Q: What does ML-r2SCAN+rVV10 give for tetragonal Tb₂CaS₄ (space group P4₂/mnm, #136)?
A: The hole effective mass is 0.97 m₀.